Compound, Space group, Method, Result
Al1 Cu2 Ga1 O2 S2, C2, ML-r²SCAN, electronic polarisability 17.4 Å³ per formula unit
Ce1 Cs2 La2 Se6, C2/m, ML-r2SCAN+rVV10 shifted to the HSE06 gap, refractive index at long wavelengths 2.23
Tb6Y3Ga4Ge2Ir3, P2/m, ML-r²SCAN, reflectance (650 nm) 51.9 %
Cd1 Cu1 Ga1 S3, Cm, ML-r²SCAN, electron density of states mass 0.142 m_e
Be1 Hg1 O2, I-42d, ML-r2SCAN+rVV10, Young's modulus 144 GPa
C9 V10, P21, ML-r²SCAN, cohesive energy with spin-orbit coupling 6.64 eV/atom
Be1 S2, Pa-3, ML-r²SCAN, Poisson ratio 0.214
Na2 Pt2 S6 Ta1 Te3, P-1, ML-r²SCAN, universal anisotropy index 3.5